SrGa₂O₄ [P2₁/c], La atom occupying a Sr lattice site by ML-r2SCAN with HSE06 band edges (remark: further charges may be stable) => (0/1+) charge transition level above the VBM 4.7 eV
Ni₂Si(101) grown on Ho(101̄1), lattice match 3 by ML-r2SCAN+rVV10 (remark: this method failed a lab check) => ideal work of separation (W_sep) 3.8 J/m2
K₂ErCoW₂O₁₀ [P2₁/m] by ML-r²SCAN (remark: 4f levels left out) => predicted band-gap energy 1.4 eV
Be₆Se₅S [C2/m] by ML-r2SCAN+rVV10 => isotopically pure average lattice thermal conductivity at 300 K (r2SCAN, BTE) 25 W/(m K)